Values estimated by a neural network for known or invented materials.

At the ML-r²SCAN+rVV10 with HSE06 band edges level, YH2(110) deposited on TlInSe2(110) (remark: this method failed a lab check) shows an n-SBH of -0.32 eV. According to ML-r²SCAN+rVV10 with HSE06 band edges, Pt(111) deposited on SrAgP(10-10) (remark: this method failed a lab check) has an n-SBH of 1.13 eV.